Values estimated by a neural network for real and hypothetical materials (not simulated directly):

InO₃Sm in P6₃/mmc, hexagonal by ML-B3LYP => electronic dielectric constant 3.80
In₀.₂₅Ga₀.₇₅As₀.₁₈₇₅Sb₀.₈₁₂₅/InGaSb (In content 12.5%) heterojunction, pseudomorphic on InP(001) by ML-HSE06 + SOC (remark: this method failed a lab check) => CBO (In₀.₁₂₅Ga₀.₈₇₅Sb relative to In₀.₂₅Ga₀.₇₅As₀.₁₈₇₅Sb₀.₈₁₂₅) 0.19 eV
CaSb₄Sn₂Sr in P2₁/m, monoclinic by ML-r²SCAN => enthalpy of formation -0.55 eV/atom
amorphous Ge14S58Te28 by ML-r2SCAN with HSE06's shift (remark: a learned potential made the glass; this method failed a lab check) => predicted Tauc bandgap E_g 1.18 eV
Ba₃Co₄Ga₄ in I4̄2m, tetragonal by ML-r²SCAN => predicted band-gap energy 0.00 eV
a-Zr₀.₈₇Sr₀.₀₇Bi₀.₀₆O₁.₄₅₃N₀.₂₉₈ by ML-r²SCAN (remark: a learned potential made the glass) => static relative permittivity ε_r 25.1
C₈H₆CrO₄ in P1̄, triclinic, H–C antisite pair, charge: 0 by ML-r²SCAN => energy required to interchange two atoms on nearby lattice sites 0.90 eV
F₆NaScSn in Amm2, orthorhombic by ML-r²SCAN => valence-band hole effective mass 2.18 m0